Estimated by a model fitted to DFT

crystal; space group; system; theory; remark; result
InP (indium monophosphide); -; complex formed by indium-site niobium and phosphorus-site gallium; ML-hybrid DFT (HSE06); shallow levels aren't counted; (0/+1) charge transition level above the VBM 0.44 eV
InGaZnO4 (indium gallium zinc oxide); P2/m, #10; complex formed by interstitial sodium and indium-site beryllium, ordered alloy; surrogate hybrid DFT (HSE06); shallow levels aren't counted; (0/+1) charge transition level above the VBM 0.45 eV
wurtzite GaN; P63mc; As on N's site next to Ga on N's site; surrogate hybrid DFT (HSE06); shallow levels aren't counted; (−2/−1) charge transition level above the VBM 3.11 eV
MgO; Fm-3m; Na on Mg's site next to interstitial Ni; surrogate hybrid DFT (HSE06); shallow levels aren't counted; (+1/+2) charge transition level above the VBM 0.93 eV
cubic BAs; F-43m; Be on B's site next to Y on B's site; ML-hybrid DFT (HSE06); shallow levels aren't counted; (−1/0) charge transition level above the VBM 0.27 eV
alpha-quartz silicon(IV) oxide; P3221, #154; complex formed by silicon-site zinc and oxygen-site bromine; ML-estimated hybrid DFT (HSE06); shallow levels aren't counted; (+1/+2) charge transition level above the VBM 0.03 eV
CaF2; Fm-3m; As on F's site next to a vacancy of Ca; ML-predicted hybrid DFT (HSE06); shallow levels aren't counted; (−4/−3) charge transition level above the VBM 6.62 eV
molybdenite (moly disulfide); P63/mmc, #194; complex formed by molybdenum-site rhenium and molybdenum-site germanium; ML-predicted hybrid DFT (HSE06); shallow levels aren't counted; (−1/0) charge transition level above the VBM 0.34 eV
monoclinic hafnium(IV) oxide; P21/c, #14; complex formed by oxygen-site tellurium and hafnium-site calcium; ML-estimated hybrid DFT (HSE06); shallow levels aren't counted; (0/+2) charge transition level above the VBM 1.86 eV
Si (elemental silicon); -; complex formed by interstitial vanadium and interstitial lithium; estimated hybrid DFT (HSE06); shallow levels aren't counted; (0/+1) charge transition level above the VBM 0.89 eV
alpha-aluminum(III) oxide; R-3c, #167; complex formed by a missing aluminum atom and a missing aluminum atom; estimated hybrid DFT (HSE06); shallow levels aren't counted; (−3/−2) charge transition level above the VBM 2.14 eV
GaSb (gallium(III) antimonide); -; complex formed by interstitial cobalt and gallium-site silver; estimated hybrid DFT (HSE06); shallow levels aren't counted; (−1/0) charge transition level above the VBM 0.12 eV